Predictions of a model fitted to DFT for real and hypothetical materials (not calculations)

ML-r2SCAN meta-GGA predicts that MnScSi [Pnma] has a ΔH_f of -0.67 eV per atom.
ML-r²SCAN+rVV10 gives As4Sr3Te4 [Pmn21] a ΔH_f of -1.02 eV per atom.